{"compound": "La0.5Bi0.5InO3/SrZrO3 on K0.5Na0.5TaO3(001)", "method": "an ML model of a dielectric-dependent hybrid+SOC", "remark": "this method failed a lab check", "CBO (SrZrO3 relative to La0.5Bi0.5InO3) [eV]": 0.6}
{"compound": "Sr0.5Pb0.5Hf0.75Sn0.25O3/BaxPb1−xZrO3 (x = 0.5) heterostructure on a (001) NaNbO3 substrate", "method": "an ML model of a dielectric-dependent hybrid+SOC", "remark": "this method failed a lab check", "CBO (Ba0.5Pb0.5ZrO3 relative to Sr0.5Pb0.5Hf0.75Sn0.25O3) [eV]": -0.2}
{"compound": "BaSnO3/KTaO3 heterostructure on a (001) BaSn0.5Ti0.5O3 substrate", "method": "an ML model of a dielectric-dependent hybrid+SOC", "remark": "this method failed a lab check", "CBO (KTaO3 relative to BaSnO3) [eV]": 0.7}
{"compound": "β-Ga2O3/β-Al0.25Ga1.75O3 on β-In0.25Ga1.75O3(010)", "method": "an ML model of a dielectric-dependent hybrid+SOC", "remark": "this method failed a lab check", "CBO (β-Al0.25Ga1.75O3 relative to β-Ga2O3) [eV]": 0.2}
{"compound": "PbZrxTi1−xO3 (x = 0.25)/Ba0.5Sr0.5Sn0.25Ti0.75O3 heterostructure on a (001) SrTiO3 substrate", "method": "an ML model of a dielectric-dependent hybrid+SOC", "remark": "this method failed a lab check", "CBO (Ba0.5Sr0.5Sn0.25Ti0.75O3 relative to PbZr0.25Ti0.75O3) [eV]": 0.1}
{"compound": "KNbO3/LaGaxSc1−xO3 (x = 0.5) heterostructure on a (001) LaAl0.5In0.5O3 substrate", "method": "an ML model of a dielectric-dependent hybrid+SOC", "remark": "this method failed a lab check", "CBO (LaGa0.5Sc0.5O3 relative to KNbO3) [eV]": 3.6}
{"compound": "β-(AlxIn1−x)2O3 (x = 0.75)/β-AlInxGa1−xO3 (x = 0.5) heterostructure on a (010) β-In0.5Ga1.5O3 substrate", "method": "an ML model of a dielectric-dependent hybrid+SOC", "remark": "this method failed a lab check", "CBO (β-AlIn0.5Ga0.5O3 relative to β-Al1.5In0.5O3) [eV]": -0.7}
{"compound": "LaScO3/SrxPb1−xTiO3 (x = 0.5) heterostructure on a (001) Ba0.5Sr0.5Sn0.5Ge0.5O3 substrate", "method": "an ML model of a dielectric-dependent hybrid+SOC", "remark": "this method failed a lab check", "CBO (Sr0.5Pb0.5TiO3 relative to LaScO3) [eV]": -2.6}
{"compound": "Y0.5Bi0.5ScO3/BaTiO3 on KNbO3(001)", "method": "an ML model of a dielectric-dependent hybrid+SOC", "remark": "this method failed a lab check", "CBO (BaTiO3 relative to Y0.5Bi0.5ScO3) [eV]": -1.7}
{"compound": "KTaO3/NaTaxSb1−xO3 (x = 0.5) heterostructure on a (001) PbTiO3 substrate", "method": "an ML model of a dielectric-dependent hybrid+SOC", "remark": "this method failed a lab check", "CBO (NaTa0.5Sb0.5O3 relative to KTaO3) [eV]": 1.0}
{"compound": "β-AlGaO3/β-AlIn0.25Ga0.75O3 on β-Al0.75Ga1.25O3(001)", "method": "an ML model of a dielectric-dependent hybrid+SOC", "remark": "this method failed a lab check", "CBO (β-AlIn0.25Ga0.75O3 relative to β-AlGaO3) [eV]": -0.4}
{"compound": "β-AlGaO3/β-Ga2O3 heterostructure on a (−201) β-Al0.25Ga1.75O3 substrate", "method": "an ML model of a dielectric-dependent hybrid+SOC", "remark": "this method failed a lab check", "CBO (β-Ga2O3 relative to β-AlGaO3) [eV]": -0.9}
{"compound": "YScO3/Ba0.5Pb0.5Zr0.25Sn0.75O3 heterostructure on a (001) K0.5Ag0.5TaO3 substrate", "method": "an ML model of a dielectric-dependent hybrid+SOC", "remark": "this method failed a lab check", "CBO (Ba0.5Pb0.5Zr0.25Sn0.75O3 relative to YScO3) [eV]": -2.2}
{"compound": "LaInxY1−xO3 (x = 0.5)/NaTaxSb1−xO3 (x = 0.5) heterostructure on a (001) SrTiO3 substrate", "method": "an ML model of a dielectric-dependent hybrid+SOC", "remark": "this method failed a lab check", "CBO (NaTa0.5Sb0.5O3 relative to LaIn0.5Y0.5O3) [eV]": -1.7}
{"compound": "KSbO3/LaxBi1−xGaO3 (x = 0.5) heterostructure on a (001) SrTiO3 substrate", "method": "an ML model of a dielectric-dependent hybrid+SOC", "remark": "this method failed a lab check", "CBO (La0.5Bi0.5GaO3 relative to KSbO3) [eV]": 3.7}
{"compound": "K0.5Ag0.5NbO3/NaSbO3 on NdGaO3(001)", "method": "an ML model of a dielectric-dependent hybrid+SOC", "remark": "this method failed a lab check", "CBO (NaSbO3 relative to K0.5Ag0.5NbO3) [eV]": -0.3}
{"compound": "Ca0.5Pb0.5Zr0.5Hf0.5O3/KNbO3 heterostructure on a (001) La0.5Bi0.5LuO3 substrate", "method": "an ML model of a dielectric-dependent hybrid+SOC", "remark": "this method failed a lab check", "CBO (KNbO3 relative to Ca0.5Pb0.5Zr0.5Hf0.5O3) [eV]": -2.5}
{"compound": "PbSn0.75Ti0.25O3/PbTiO3 on KTaO3(001)", "method": "an ML model of a dielectric-dependent hybrid+SOC", "remark": "this method failed a lab check", "CBO (PbTiO3 relative to PbSn0.75Ti0.25O3) [eV]": -0.5}
{"compound": "BaSnO3/La0.5Bi0.5Al0.25Sc0.75O3 on La0.5Bi0.5ScO3(001)", "method": "an ML model of a dielectric-dependent hybrid+SOC", "remark": "this method failed a lab check", "CBO (La0.5Bi0.5Al0.25Sc0.75O3 relative to BaSnO3) [eV]": 1.8}
{"compound": "β-(AlxGa1−x)2O3 (x = 0.25)/β-Al0.5In0.25Ga1.25O3 heterostructure on a (010) β-In0.25Ga1.75O3 substrate", "method": "an ML model of a dielectric-dependent hybrid+SOC", "remark": "this method failed a lab check", "CBO (β-Al0.5In0.25Ga1.25O3 relative to β-Al0.5Ga1.5O3) [eV]": -0.2}
{"compound": "β-Ga2O3/β-Al0.25In0.5Ga1.25O3 heterostructure on a (010) β-Al1.25Ga0.75O3 substrate", "method": "an ML model of a dielectric-dependent hybrid+SOC", "remark": "this method failed a lab check", "CBO (β-Al0.25In0.5Ga1.25O3 relative to β-Ga2O3) [eV]": -0.4}
{"compound": "β-Al1.5In0.25Ga0.25O3/β-AlInxGa1−xO3 (x = 0.25) heterostructure on a (001) β-In0.25Ga1.75O3 substrate", "method": "an ML model of a dielectric-dependent hybrid+SOC", "remark": "this method failed a lab check", "CBO (β-AlIn0.25Ga0.75O3 relative to β-Al1.5In0.25Ga0.25O3) [eV]": -0.3}
{"compound": "PbHfxGe1−xO3 (x = 0.25)/KTaO3 heterostructure on a (001) NdGaO3 substrate", "method": "an ML model of a dielectric-dependent hybrid+SOC", "remark": "this method failed a lab check", "CBO (KTaO3 relative to PbHf0.25Ge0.75O3) [eV]": -0.2}
{"compound": "PbZrxTi1−xO3 (x = 0.25)/LaInO3 heterostructure on a (001) BaTiO3 substrate", "method": "an ML model of a dielectric-dependent hybrid+SOC", "remark": "this method failed a lab check", "CBO (LaInO3 relative to PbZr0.25Ti0.75O3) [eV]": 1.6}
{"compound": "KxAg1−xNbO3 (x = 0.5)/AgSbO3 heterostructure on a (001) AgTa0.25Nb0.75O3 substrate", "method": "an ML model of a dielectric-dependent hybrid+SOC", "remark": "this method failed a lab check", "CBO (AgSbO3 relative to K0.5Ag0.5NbO3) [eV]": -1.5}
{"compound": "β-AlxIn1−xGaO3 (x = 0.5)/β-(AlxGa1−x)2O3 (x = 0.25) heterostructure on a (001) β-Al0.25Ga1.75O3 substrate", "method": "an ML model of a dielectric-dependent hybrid+SOC", "remark": "this method failed a lab check", "CBO (β-Al0.5Ga1.5O3 relative to β-Al0.5In0.5GaO3) [eV]": 0.5}
{"compound": "NaxAg1−xNbO3 (x = 0.5)/PbTiO3 heterostructure on a (001) PrScO3 substrate", "method": "an ML model of a dielectric-dependent hybrid+SOC", "remark": "this method failed a lab check", "CBO (PbTiO3 relative to Na0.5Ag0.5NbO3) [eV]": 0.3}
{"compound": "NaSbO3/AgSbO3 heterostructure on a (001) PbTiO3 substrate", "method": "an ML model of a dielectric-dependent hybrid+SOC", "remark": "this method failed a lab check", "CBO (AgSbO3 relative to NaSbO3) [eV]": -0.9}
{"compound": "LaGaxSc1−xO3 (x = 0.75)/La0.5Bi0.5In0.5Y0.5O3 heterostructure on a (001) KNbTe3 substrate", "method": "an ML model of a dielectric-dependent hybrid+SOC", "remark": "this method failed a lab check", "CBO (La0.5Bi0.5In0.5Y0.5O3 relative to LaGa0.75Sc0.25O3) [eV]": -1.2}
{"compound": "KxAg1−xTaO3 (x = 0.5)/Ca0.5Pb0.5Hf0.25Ge0.75O3 heterostructure on a (001) AgTaO3 substrate", "method": "an ML model of a dielectric-dependent hybrid+SOC", "remark": "this method failed a lab check", "CBO (Ca0.5Pb0.5Hf0.25Ge0.75O3 relative to K0.5Ag0.5TaO3) [eV]": 0.8}
{"compound": "Sr0.5Ca0.5Zr0.5Ti0.5O3/KTaO3 heterostructure on a (001) AgNbO3 substrate", "method": "an ML model of a dielectric-dependent hybrid+SOC", "remark": "this method failed a lab check", "CBO (KTaO3 relative to Sr0.5Ca0.5Zr0.5Ti0.5O3) [eV]": -0.9}
{"compound": "LaAlxSc1−xO3 (x = 0.5)/Ba0.5Sr0.5Hf0.25Sn0.75O3 heterostructure on a (001) SrSnO3 substrate", "method": "an ML model of a dielectric-dependent hybrid+SOC", "remark": "this method failed a lab check", "CBO (Ba0.5Sr0.5Hf0.25Sn0.75O3 relative to LaAl0.5Sc0.5O3) [eV]": -1.7}